formula, symmetry, system, method, remark, result
tetragonal Rb₃VF₆, P4₃2₁2, -, ML-r2SCAN+U, -, predicted band gap 1.94 eV
Au(111) on NbSi2(0001) (C40 structure), -, -, ML-r2SCAN+rVV10, this method failed a lab check, work of separation 2.71 J/m²
hexagonal MgBeC(10-11) surface, P6₃/mmc, -, ML-r2SCAN, -, ionization energy 3.09 eV
TiₓHf₁₋ₓO₂ (x = 0.7) on top of SiGe₃, -, -, ML-r2SCAN with hybrid band edges, a learned potential made the glass; this method failed a lab check, electron barrier 0.99 eV
Cd₃Pb/HfO₂, -, -, ML-r2SCAN, a learned potential made the glass, unrelaxed work of separation 0.44 J/m²
hexagonal MnAl₃Zn₂Fe₃Si₇(10-10) surface, P6₃/mmc, -, ML-RPBE, -, adsorption energy of H by RPBE -0.27 eV
monoclinic Pt₃Si(10-1) contact on orthorhombic TaVO₅(100), -, -, ML-r2SCAN+rVV10 with HSE06 band edges, this method failed a lab check, electron barrier 0.14 eV
monoclinic Ba₂FeRuO₆, P2₁/c, -, ML-r2SCAN+U, without LO-TO splitting, highest zone-center phonon frequency 731 cm-1
monoclinic Ba₃SnP₃, P2₁/c, Si(P) center, ML-HSE06, further charges may be stable, transition level above valence band (0/-1) 0.43 eV
a-Si₅₆C₄₄ (2.569 g/cm3), -, -, ML-r2SCAN, a learned potential made the glass, static dielectric constant 14.4
AgGa2AsS2, I-4m2, "Ag vacancy, in the growth that favours it most", ML-r2SCAN with HSE06 band edges, further charges may be stable, formation energy with Fermi level in mid gap 0.32 eV
a-As₁₈Si₁₂S₇₀, -, -, ML-r2SCAN+rVV10, a learned potential made the glass, density 2.41 g/cm³
AgZnF3, R-3, "Ag and Zn on each other's sites, charge: 0", ML-r2SCAN, -, energy to exchange two nearby atoms 1.16 eV
In0.1875Ga0.8125As0.3125P0.6875/ZnSe0.75Te0.25 on GaAs(001), -, -, ML-HSE06 with spin–orbit coupling, this method failed a lab check, hole barrier from the first layer into the second 0.18 eV
amorphous 75ZnO–19TiO₂–6WO₃ (mol%), -, -, ML-r2SCAN, a learned potential made the glass, static dielectric constant 16.8
tetragonal Zr₃Nb₁₂AlIn₂, I4/mmm, -, ML-r2SCAN, -, formation energy -0.10 eV/atom
cubic NbPtGa, F-43m, -, ML-r2SCAN, -, mean electron effective mass 0.235 m_e
orthorhombic TcMnAs₂, Pmn2₁, -, ML-r2SCAN, -, plasma frequency 2.69 eV
TiGeTe6, C2/m, O on Te's site, ML-r2SCAN+rVV10 with HSE06 band edges, further charges may be stable, transition level above valence band (0/-1) 0.33 eV
trigonal Mg₄HgCd₄S₉(11-20) surface, P3m1, from the bulk band edges, ML-r2SCAN, -, ionization energy 5.95 eV
KNbSi3O9, P-6c2, "(0001) surface, from the bulk band edges", ML-HSE06, -, ionization energy 5.82 eV
Ni9IrGa2, P4/mmm, -, ML-r2SCAN, -, plasma frequency 3.79 eV
"GaAs₁₋ₓSbₓ (x = 0.5)/AlAs₁₋ₓSbₓ (x = 0.1875), strained to InP (001)", -, -, ML-HSE06 with spin–orbit coupling, this method failed a lab check, hole barrier from the first layer into the second 0.63 eV
cubic YNiSb(110) on a tetragonal OsAl₂(101) substrate, -, -, ML-r2SCAN+rVV10 with HSE06 band edges, -, valence offset (film less substrate) -0.09 eV